Y₃C₆N₁₁ (space group #100) | ML-r²SCAN | hole effective mass mp*: 2.98 m0
As₂NiMnO₆ (space group #14), (1 1 1) facet | ML-r²SCAN | ionization potential (IP): 5.53 eV
interface between Al (001) and BaF₂ (110) (fluorite structure) | ML-r2SCAN+rVV10 with HSE06 band edges | ΦBn: 2.78 eV
Ca2Zr4ZnCu2O13 (space group P-1) | ML-HSE | estimated band gap: 3.77 eV